Machine-learning estimates, not calculations

Co2Si (100) (Pnma) on top of HfSi (001) (Pnma) by surrogate r2SCAN+rVV10 => work of separation 5.02 J/m²
NbN (10-10) (P-6m2) on top of PdSi (111) (Pnma) by surrogate r2SCAN+rVV10 => work of separation 1.93 J/m²
LaGa2 (0001) (P6/mmm) on top of Pb (111) (Fm-3m) by surrogate r2SCAN+rVV10 => work of separation 1.8 J/m²
Fm-3m ScB12(111) on P63/mmc WB2(0001) by surrogate r2SCAN+rVV10 => work of separation 8.59 J/m²
Ti2O (0001) (P-3m1) on top of ZrO2 (110) (Pca21) by surrogate r2SCAN+rVV10 (remark: this method failed a lab check: work of separation) => work of separation 3.07 J/m²
PrCd (110) (Pm-3m) on top of MoC (11-20) (P-6m2) by surrogate r2SCAN+rVV10 => work of separation 2.86 J/m²
SrNbO3 (010) (Pnma) on top of BaSrTi2O6 (110) (I4mm) [perovskite (100)] by surrogate r2SCAN+rVV10 (remark: this method failed a lab check: work of separation) => work of separation 3.35 J/m²
Cu3Ge (001) (Pmmn) on top of WSi2 (001) (I4/mmm) by surrogate r2SCAN+rVV10 => work of separation 2.66 J/m²
MnSb (10-10) (P63/mmc) on top of Mg3Sb2 (0001) (P-3m1) by surrogate r2SCAN+rVV10 (remark: this method failed a lab check: work of separation) => work of separation 0.75 J/m²
HfMo2 (111) (Fd-3m) on top of MgF2 (101) (P42/mnm) by surrogate r2SCAN+rVV10 (remark: this method failed a lab check: work of separation) => work of separation 1.22 J/m²
Mo3Te4 (10-11) (R-3) on top of NiSi (001) (Pnma) by surrogate r2SCAN+rVV10 => work of separation 1.35 J/m²
BeS (111)B (F-43m) on top of Hf2N2S (0001) (P-3m1) by surrogate r2SCAN+rVV10 => work of separation 1.34 J/m²
I41md NbAs(103) on Cmcm NiB(110) by surrogate r2SCAN+rVV10 => work of separation 2.51 J/m²
Pt (100) (Fm-3m) on top of ScAl3 (111) (Pm-3m) by surrogate r2SCAN+rVV10 => work of separation 5.21 J/m²
VTc (100) (Pm-3m) on top of CdF2 (110) (Fm-3m) by surrogate r2SCAN+rVV10 (remark: this method failed a lab check: work of separation) => work of separation 2.44 J/m²
Pm-3n Nb3Pt(110) on Pnnm PtGe2(110) by surrogate r2SCAN+rVV10 => work of separation 3.6 J/m²